Approximate values from a learned model (not first-principles results).

We ran ML-r2SCAN+rVV10 on a Rh(111)/Fe2P-type Pd<sub>2</sub>Si(0001) stack and found that its interfacial spacing d is 1.88 Å.
When a CoAl(110)/Mn5Si3-type Ti<sub>5</sub>Si<sub>3</sub>(10−10) stack is calculated with ML-r2SCAN+rVV10, the interfacial spacing d is 1.86 Å.
We ran ML-r2SCAN+rVV10 on Ir(111) on BaO-ended BaZrO3(001) (cubic perovskite structure) and found that its interfacial spacing d is 2.53 Å.
We ran ML-r2SCAN+rVV10 on a Sc(0001)/SiC(10−10) (4H type) stack and found that its interfacial spacing d is 1.61 Å.
When Co(0001) on Si3N4(10−10) (α-silicon nitride structure) is calculated with ML-r2SCAN+rVV10, the interfacial spacing d is 1.80 Å.
We ran ML-r2SCAN+rVV10 on a Ce(001)/molybdite-type MoO<sub>3</sub>(100) stack and found that its interfacial spacing d is 1.24 Å.
We ran ML-r2SCAN+rVV10 on Pt(111) on Sn-ended Ti2SnC(0001) (211 MAX structure) and found that its interfacial spacing d is 2.28 Å.
When Ba(110) on SrMoO4(112) (scheelite structure) is calculated with ML-r2SCAN+rVV10, the interfacial spacing d is 1.29 Å.
When a Pt<sub>3</sub>Sn(111)/tugarinovite-type MoO<sub>2</sub>(010) stack is calculated with ML-r2SCAN+rVV10, the interfacial spacing d is 2.09 Å.
When Ag(111) on B-ended ZrB2(0001) (aluminium diboride structure) is calculated with ML-r2SCAN+rVV10, the interfacial spacing d is 2.16 Å.
We ran ML-r2SCAN+rVV10 on an Al<sub>3</sub>Sc(111)/TiO<sub>2</sub>(001) (anatase type) stack and found that its interfacial spacing d is 1.48 Å.
When an Au(111)/FeB-type TiB(210) stack is calculated with ML-r2SCAN+rVV10, the interfacial spacing d is 1.87 Å.
When a Zn(0001)/K2NiF4-type Sr<sub>2</sub>TiO<sub>4</sub>(001) stack is calculated with ML-r2SCAN+rVV10, the interfacial spacing d is 2.70 Å.
We ran ML-r2SCAN+rVV10 on an Ag(111)/B-terminated aluminium diboride-type TiB<sub>2</sub>(0001) stack and found that its interfacial spacing d is 2.16 Å.
We ran ML-r2SCAN+rVV10 on Pd(111) on ZnO(11−20) (wurtzite structure) and found that its interfacial spacing d is 2.08 Å.
We ran ML-r2SCAN+rVV10 on a Ni(111)/FeSi-type CoSi(001) stack and found that its interfacial spacing d is 1.82 Å.
When Ag(001) on OsB2(110) (ruthenium diboride structure) is calculated with ML-r2SCAN+rVV10, the interfacial spacing d is 2.02 Å.
We ran ML-r2SCAN+rVV10 on a Ni(001)/rutile-type IrO<sub>2</sub>(110) stack and found that its interfacial spacing d is 1.36 Å.
When a CoAl(110)/monoclinic tungsten trioxide-type WO<sub>3</sub>(001) stack is calculated with ML-r2SCAN+rVV10, the interfacial spacing d is 1.28 Å.
When a Cd(0001)/fluorite-type SrF<sub>2</sub>(110) stack is calculated with ML-r2SCAN+rVV10, the interfacial spacing d is 2.95 Å.
We ran ML-r2SCAN+rVV10 on a Cd(0001)/rock salt-type NbN(110) stack and found that its interfacial spacing d is 2.45 Å.
When Li(110) on YF3(001) (β-YF3 structure) is calculated with ML-r2SCAN+rVV10, the interfacial spacing d is 1.50 Å.
We ran ML-r2SCAN+rVV10 on Fe(110) on NiSi(111) (MnP structure) and found that its interfacial spacing d is 1.69 Å.
We ran ML-r2SCAN+rVV10 on a Zn(0001)/Mg-terminated cubic perovskite-type KMgF<sub>3</sub>(001) stack and found that its interfacial spacing d is 2.86 Å.
When an Os(0001)/rock salt-type TiN(110) stack is calculated with ML-r2SCAN+rVV10, the interfacial spacing d is 2.10 Å.
When a Zn(0001)/molybdenum disilicide-type WSi<sub>2</sub>(001) stack is calculated with ML-r2SCAN+rVV10, the interfacial spacing d is 2.15 Å.
When an AgMg(110)/rock salt-type VN(110) stack is calculated with ML-r2SCAN+rVV10, the interfacial spacing d is 2.03 Å.
We ran ML-r2SCAN+rVV10 on a Mo(110)/rock salt-type MgO(001) stack and found that its interfacial spacing d is 2.56 Å.
When Mg(0001) on Ni2Si(100) (Co2Si structure) is calculated with ML-r2SCAN+rVV10, the interfacial spacing d is 1.63 Å.
We ran ML-r2SCAN+rVV10 on a Pt<sub>3</sub>Sn(111)/HfO<sub>2</sub>(−111) (baddeleyite type) stack and found that its interfacial spacing d is 1.92 Å.
We ran ML-r2SCAN+rVV10 on a Ta(110)/TaN-terminated ε-Fe2N-type Ta<sub>2</sub>N(−12−11) stack and found that its interfacial spacing d is 2.26 Å.
When an In(101)/X1 oxyorthosilicate-type La<sub>2</sub>SiO<sub>5</sub>(100) stack is calculated with ML-r2SCAN+rVV10, the interfacial spacing d is 2.66 Å.